Estimates for ideal, clean interfaces

ML-r²SCAN+rVV10 gives MoSi2-type TaNi2 (110)/cubic Co2MnGa (110) a work of separation of 4.65 J/m². ML-r²SCAN+rVV10 gives R-3m PtCoO2(0001) on Fm-3m Pd(110) a work of separation of 4.43 J/m². ML-r²SCAN+rVV10 gives cubic HfRu (110)/orthorhombic CaTiO3 (010) (remark: this method failed a lab check: work of separation) a work of separation of 2.39 J/m². ML-r²SCAN+rVV10 predicts that trigonal HfS2 (0001)/cubic Na2Se (111) has a work of separation of 0.31 J/m². ML-r²SCAN+rVV10 gives cubic Laves phase YPt2 (100)/tetragonal Ba3TiS5 (001) (remark: this method failed a lab check: work of separation) a work of separation of 1.21 J/m². ML-r²SCAN+rVV10 gives cubic LaNi2 (110)/rhombohedral ZnTiO3 (10-14) (remark: this method failed a lab check: work of separation) a work of separation of 2.11 J/m². ML-r²SCAN+rVV10 predicts that rhombohedral LaCuO3 (10-14)/rhombohedral LaAlO3 (11-20) (remark: this method failed a lab check: work of separation) has a work of separation of 3.23 J/m². ML-r²SCAN+rVV10 gives cubic FeNi3 (100)/cubic ZrO2 (110) (remark: this method failed a lab check: work of separation) a work of separation of 1.76 J/m². ML-r²SCAN+rVV10 predicts that cubic Ir (100)/cubic Ir3Ge7 (100) has a work of separation of 4.15 J/m². ML-r²SCAN+rVV10 gives β-Ta2N (0001)/paraelectric BaAl2O4 (0001) (remark: this method failed a lab check: work of separation) a work of separation of 2.73 J/m². ML-r²SCAN+rVV10 predicts that cubic Cu3VS4 (100)/tetragonal SrWO4 (001) has a work of separation of 0.76 J/m². ML-r²SCAN+rVV10 gives Fm-3m Au(111) on P4/mmm TaRu(111) a work of separation of 3.42 J/m². ML-r²SCAN+rVV10 predicts that hcp Os (0001)/tetragonal Hf2Si (001) has a work of separation of 5.21 J/m². ML-r²SCAN+rVV10 gives a film of CuZn (110) on PtSi (210) (MnP type) (remark: this method has passed no lab check, and failed one on pairs that react) a work of separation of 2.38 J/m². ML-r²SCAN+rVV10 gives cubic ZrIr3 (100)/cubic Laves phase HfMo2 (100) a work of separation of 6.12 J/m². ML-r²SCAN+rVV10 gives orthorhombic FeAl3Si2 (001)/tetragonal SmSF (001) (remark: this method failed a lab check: work of separation) a work of separation of 1.43 J/m². ML-r²SCAN+rVV10 predicts that cubic BeSe (110)/rhombohedral RhF3 (01-12) has a work of separation of 1.75 J/m². ML-r²SCAN+rVV10 predicts that P41212 Ti5Si4(001) on P42/mnm MgF2(100) (remark: this method failed a lab check: work of separation) has a work of separation of 0.84 J/m². ML-r²SCAN+rVV10 gives Au(111) on CaWO4(001) (scheelite structure) (remark: this method failed a lab check: a work of adhesion's change between two substrates) a work of separation of 0.43 J/m². ML-r²SCAN+rVV10 gives delafossite PtCoO2 (0001)/β-Mo2N (101) a work of separation of 6.37 J/m². ML-r²SCAN+rVV10 gives cubic Laves phase ScNi2 (110)/monoclinic Ni3Sn4 (001) a work of separation of 3.17 J/m². ML-r²SCAN+rVV10 gives trigonal PtSe2 (0001)/hexagonal Pt2Si3 (0001) a work of separation of 1.31 J/m². ML-r²SCAN+rVV10 predicts that hexagonal Re (10-11)/kagome CoSn (10-10) has a work of separation of 4.39 J/m². ML-r²SCAN+rVV10 gives face-centered cubic Ag (110)/rhombohedral KPrO2 (0001) (remark: this method failed a lab check: work of separation) a work of separation of 0.45 J/m². ML-r²SCAN+rVV10 predicts that β-WP2 (010)/rhombohedral Ti8C5 (01-15) has a work of separation of 2.98 J/m². ML-r²SCAN+rVV10 gives Pm-3m TaIr3(100) on I41/amd YSi2(101) a work of separation of 5 J/m². ML-r²SCAN+rVV10 gives orthorhombic BaAg2 (011)/B2 TiRe (100) a work of separation of 2.43 J/m². ML-r²SCAN+rVV10 gives cubic HfB12 (110)/MAX-phase Ti2AlN (0001) a work of separation of 5.52 J/m². ML-r²SCAN+rVV10 gives orthorhombic TaNi3 (001)/monoclinic Ni3Sn4 (100) a work of separation of 3.56 J/m². ML-r²SCAN+rVV10 predicts that α-Al (111)/cubic Ag2O (100) (remark: this method failed a lab check: work of separation) has a work of separation of 2.96 J/m². ML-r²SCAN+rVV10 gives P-6m2 LiPd(10-10) on Pm-3m PrMg(100) a work of separation of 2.78 J/m². ML-r²SCAN+rVV10 gives a film of Li (110) on Mo-terminated SrMoO3 (001) (cubic perovskite type) (remark: this method has passed no lab check, and failed one on pairs that react) a work of separation of 1.7 J/m².